Estimates from a network trained on simulations for real and hypothetical materials (not simulated directly):

compound	symmetry	theory	estimated band gap [eV]
AgSeO4	P-1, #2	ML-DD-RSH-CAM with spin-orbit coupling	3.18
Na4MgBr6	R-3c, #167	ML-HSE	5.21